A fitted model's guesses for known or invented materials (not first-principles results)

## Zr2In6Ag (C2/m)
ML-r²SCAN results
R at λ = 450 nm: 61.1 %

## La4SrTe5 (I4/mmm)
ML-r2SCAN+rVV10 results
R at λ = 450 nm: 15.2 %

## Sn3AuSr2 (Cm)
ML-r²SCAN results
R at λ = 450 nm: 56.3 %

## V7MgYGe6Se4 (P4/nmm)
ML-r²SCAN results
R at λ = 450 nm: 43.7 %

## Sr2Zn12Cu3Pd15Au (P4/mmm)
ML-r²SCAN results
R at λ = 450 nm: 52.5 %

## Ag2Ca3Sb (P-3m1)
ML-r²SCAN results
R at λ = 450 nm: 45.7 %

## Ba2Sr2PrIn4BiAu4 (P-42m)
ML-r2SCAN+rVV10 results
R at λ = 450 nm: 45.3 %

## Rh3AgSe8 (R-3)
ML-r2SCAN+rVV10 results
R at λ = 450 nm: 45.8 %

## NiCr3 (Cmmm)
ML-r²SCAN results
R at λ = 450 nm: 55.4 %

## ScTa6Sn5 (R-3m)
ML-r²SCAN results
R at λ = 450 nm: 46.5 %

## Hf2CP (Pmmm)
ML-r²SCAN results
R at λ = 450 nm: 40.5 %

## ScHf2Te4 (C2/m)
ML-r2SCAN+rVV10 results
R at λ = 450 nm: 34.1 %

## Bi4Ni6Ti8B3Sb3 (I-42d)
ML-r²SCAN results
R at λ = 450 nm: 51.7 %

## Ag2Rh3Ta (P4/mmm)
ML-r²SCAN results
R at λ = 450 nm: 54.5 %

## In7Ga2Ag2Sn3 (P6/mmm)
ML-r²SCAN results
R at λ = 450 nm: 84.9 %

## InCu5P (P4/mmm)
ML-r²SCAN results
R at λ = 450 nm: 48.2 %

## SmZnIn2Sn (I4mm)
ML-r²SCAN results
R at λ = 450 nm: 64.5 %

## CuPd6Ba2Sb (C2/m)
ML-r²SCAN results
R at λ = 450 nm: 52.3 %

## SrIn10BiPd8 (Cm)
ML-r²SCAN results
R at λ = 450 nm: 58.3 %

## Au2Sr4Ho (R-3m)
ML-r²SCAN results
R at λ = 450 nm: 50.6 %

## Ga2Pd2MgSc (P4/mmm)
ML-r²SCAN results
R at λ = 450 nm: 45.5 %

## Pd9V2Sb (P4/mmm)
ML-r²SCAN results
R at λ = 450 nm: 60.9 %

## Zn3Pt2Hf (P6/mmm)
ML-r²SCAN results
R at λ = 450 nm: 45.7 %

## Zn6MgCa2 (P-3m1)
ML-r²SCAN results
R at λ = 450 nm: 72.5 %

## InAg2Mg2 (C2/c)
ML-r²SCAN results
R at λ = 450 nm: 76.2 %

## Pd4HfY2As3 (P-4m2)
ML-r²SCAN results
R at λ = 450 nm: 44.3 %

## MoV5O2 (I4/mmm)
ML-r²SCAN results
R at λ = 450 nm: 57.0 %

## Ni4CoAs2 (Cmmm)
ML-r²SCAN results
R at λ = 450 nm: 51.4 %

## CoLa3Sr (Cmmm)
ML-r²SCAN results
R at λ = 450 nm: 55.3 %

## Ga8Mn2Co (C2/m)
ML-r²SCAN results
R at λ = 450 nm: 56.9 %

## Mg4Zn3Ca2 (C2/m)
ML-r²SCAN results
R at λ = 450 nm: 70.9 %

## RuNbSrAs2 (I-4m2)
ML-r²SCAN results
R at λ = 450 nm: 41.8 %